Estimated by a model fitted to DFT

[surrogate r2SCAN+rVV10] neodymium antimonide (100)/titanium aluminide (110): work of interfacial separation = 1.6 J/m2
[surrogate r2SCAN+rVV10] iridium oxide (101)/tantalum(100): work of interfacial separation = 5.38 J/m2
[surrogate r2SCAN+rVV10] Nb3Pt(110)/titanium aluminide (101): work of interfacial separation = 4.13 J/m2
[surrogate r2SCAN+rVV10] Ni3Ge(110)/zirconium(10-10): work of interfacial separation = 5.06 J/m2
[surrogate r2SCAN+rVV10] FeAl3Si2(001)/praseodymium oxychloride (001) (remark: this method failed a lab check: work of separation): work of interfacial separation = 0.64 J/m2
[surrogate r2SCAN+rVV10] rhodium(111)/titanium disilicide (001) (C49 type) interface (remark: this method has passed no lab check, and failed one on pairs that react): work of separation (WoS) = 4.92 J/m2
[surrogate r2SCAN+rVV10] R-3m La2GeI2(0001) on F-43m AlAs(111)A: work of interfacial separation = 0.23 J/m2
[surrogate r2SCAN+rVV10] TiRe(110)/silver subfluoride (01-11): work of interfacial separation = 3.03 J/m2